Task: estimate the ML-r2SCAN+rVV10 result for AsCaLaSe [R3m].
Answer: phonon free energy F$_{ph}$(200 K) -1.7 meV per atom

Task: estimate the ML-r2SCAN result for the W-Ti compound WTi$_3$ [P2/m].
Answer: phonon free energy F$_{ph}$(200 K) 11.2 meV per atom

Task: estimate the ML-r2SCAN result for CuO$_5$Si$_2$ [C2/m].
Answer: phonon free energy F$_{ph}$(200 K) 85.4 meV per atom

Q: What does ML-r2SCAN+rVV10 give for CdNb$_2$Se$_6$ (cadmium niobium selenide) [C2/m]?
A: The phonon free energy F$_{ph}$(200 K) is 1.5 meV per atom.

Task: estimate the ML-r2SCAN+rVV10 result for Ba$_3$Ca$_2$Ge$_5$Sb$_5$Sr$_5$ [P$\bar{1}$].
Answer: phonon free energy F$_{ph}$(200 K) -16.6 meV per atom

Q: What does ML-r2SCAN give for Rb$_7$NaTm$_8$O$_{16}$ (rubidium sodium thulium oxide) [I$\bar{4}$2m]?
A: The phonon free energy F$_{ph}$(200 K) is 26.8 meV per atom.

Task: estimate the ML-r2SCAN result for F$_6$Ni$_4$O [P6$_3$mc].
Answer: phonon free energy F$_{ph}$(200 K) 43.0 meV per atom

Task: estimate the ML-r2SCAN result for Co$_2$NbGe (cobalt niobium germanide) [Fm$\bar{3}$m].
Answer: phonon free energy F$_{ph}$(200 K) 14.1 meV per atom

Task: estimate the ML-r2SCAN result for SrMn$_4$P$_8$ (strontium manganese phosphide) [C2/m].
Answer: phonon free energy F$_{ph}$(200 K) 37.4 meV per atom

Task: estimate the ML-r2SCAN+U result for BaCe2S4 [Pnma].
Answer: phonon free energy F$_{ph}$(200 K) 4.1 meV per atom

Task: estimate the ML-r2SCAN result for the Fe-Rh compound Fe$_3$Rh [Pm$\bar{3}$n].
Answer: phonon free energy F$_{ph}$(200 K) 20.5 meV per atom

Task: estimate the ML-r2SCAN result for RuNbO$_4$ (ruthenium niobium oxide) [I4$_1$md].
Answer: phonon free energy F$_{ph}$(200 K) 63.1 meV per atom

Task: estimate the ML-r2SCAN+U result for ZrRhTaO6 [P42nm].
Answer: phonon free energy F$_{ph}$(200 K) 60.5 meV per atom

Task: estimate the ML-r2SCAN+rVV10 result for AgAlSTe [Cc].
Answer: phonon free energy F$_{ph}$(200 K) 4.7 meV per atom

Task: estimate the ML-r2SCAN+U result for MgFeNiBr4Cl2 [I-4m2, no. 119].
Answer: phonon free energy F$_{ph}$(200 K) -1.4 meV per atom

Task: estimate the ML-r2SCAN result for Ta$_3$Si (tantalum silicide) [Pm$\bar{3}$n].
Answer: phonon free energy F$_{ph}$(200 K) 3.6 meV per atom

Task: estimate the ML-r2SCAN result for MgZn$_4$Ge (magnesium zinc germanide) [F$\bar{4}$3m].
Answer: phonon free energy F$_{ph}$(200 K) -10.2 meV per atom

Task: estimate the ML-r2SCAN result for Cu$_2$O$_2$Se$_2$SiZn [C2].
Answer: phonon free energy F$_{ph}$(200 K) 27.9 meV per atom

Q: What does ML-r2SCAN give for LaCo2B2C [I4/mmm]?
A: The phonon free energy F$_{ph}$(200 K) is 57.0 meV per atom.

Task: estimate the ML-r2SCAN result for NaHSeO3 [P212121].
Answer: phonon free energy F$_{ph}$(200 K) 86.3 meV per atom

Task: estimate the ML-r2SCAN result for BMoNdO$_6$ [P2$_1$/c].
Answer: phonon free energy F$_{ph}$(200 K) 74.5 meV per atom

Task: estimate the ML-r2SCAN+U result for BaCu$_6$GeMn$_8$O$_{24}$ [Pmc2$_1$].
Answer: phonon free energy F$_{ph}$(200 K) 62.3 meV per atom

Q: What does ML-r2SCAN give for SnTa$_3$Te$_6$ (tin tantalum telluride) [P6$_3$/mcm]?
A: The phonon free energy F$_{ph}$(200 K) is -10.1 meV per atom.

Q: What does ML-r2SCAN+rVV10 give for BaIn$_2$Se$_4$ (barium indium selenide) [Cccm]?
A: The phonon free energy F$_{ph}$(200 K) is -12.1 meV per atom.

Task: estimate the ML-r2SCAN result for O$_8$PtS$_2$Sr [C2/m].
Answer: phonon free energy F$_{ph}$(200 K) 75.8 meV per atom

Task: estimate the ML-r2SCAN+U result for ClEr$_3$O$_4$ [Cmcm].
Answer: phonon free energy F$_{ph}$(200 K) 36.7 meV per atom

Task: estimate the ML-r2SCAN result for NiPSn [Pnma].
Answer: phonon free energy F$_{ph}$(200 K) 15.8 meV per atom

Q: What does ML-r2SCAN give for RaLa2Ir2O7 [P42/mnm]?
A: The phonon free energy F$_{ph}$(200 K) is 36.9 meV per atom.

Q: What does ML-r2SCAN give for Si2BiAsS4 [P2]?
A: The phonon free energy F$_{ph}$(200 K) is 23.8 meV per atom.

Task: estimate the ML-r2SCAN result for Li2AlInS4 [I-4].
Answer: phonon free energy F$_{ph}$(200 K) 33.1 meV per atom

Task: estimate the ML-r2SCAN+U result for Ca$_4$Cu$_2$As$_7$ (calcium copper arsenide) [Cmce].
Answer: phonon free energy F$_{ph}$(200 K) 1.4 meV per atom

Q: What does ML-r2SCAN+rVV10 give for AlSSe [Cm]?
A: The phonon free energy F$_{ph}$(200 K) is 24.3 meV per atom.